Note: every value here is a machine-learned estimate of the named method's result; none was calculated or measured. Some random noise has been added.

For interstitial fluorine placed at the molybdenum disilicide (MoSi2 type)-on-germanium(110) interface (remark: an idealized interface), the surrogate r2SCAN minimum segregation energy (interface minus semiconductor interior, at the most favourable site) is -1.7 eV.
Within the surrogate HSE06 approximation, the association energy for neutral defects (positive = bound) for Mo on Ge's site next to interstitial Cl in diamond-cubic Ge (Fd-3m) takes the value about 1.0 eV.
Here the relaxed work of adhesion for a film of nickel monoaluminide (110) on Si-ended titanium silicon carbide (0001) with oxygen impurities at 1.3e15 cm⁻² at the interface (remark: not checked against measurements) is given by surrogate r2SCAN as about 0.89 J m-2.
Surrogate HSE06 | the Co_i-O_Ge associate in diamond-cubic germanium (#227) | binding energy (positive if they attract) (between neutral defects) | 2.2 eV
Evaluating the relaxed separation energy per unit area for titanium(0001) on zinc fluoride (100) with a sheet density of 1.4e15 boron atoms per cm² where the two meet (remark: not checked against measurements) with surrogate r2SCAN gives 0.6 J m-2.
